-- ML-estimated forbidden gap of Ag2CdSnS3.96Se0.04 is 2.36 electron volts

For Rb2Mg3Ge2O8: ML-estimated energy gap ≈ 5.30 eV

# room-temperature ML-estimated formation enthalpy for Fe2EuBrO4
value = '-2.08 eV/atom'

Ba3Cu4BiP6O / ML-estimated volume per atom / 20.8 Å³ per atom